Surrogate-model predictions

I4/mmm TaNi2(001) on P63/mmc C(0001) | ML-predicted r²SCAN+rVV10 | work per unit area to separate the interface into two free surfaces 0.96 J m⁻²
orthorhombic Pd₃Te₂(021)/cubic LuMg(110) junction | ML-predicted r²SCAN+rVV10 | work per unit area to separate the interface into two free surfaces 2.99 J m⁻²
P4/mmm CuAu(110) on C2/m TiO(201) | ML-predicted r²SCAN+rVV10 | work per unit area to separate the interface into two free surfaces 2.48 J m⁻²
Fm-3m Co2MnAl(100) on Cmcm CrB(010) | ML-predicted r²SCAN+rVV10 | work per unit area to separate the interface into two free surfaces 6.29 J m⁻²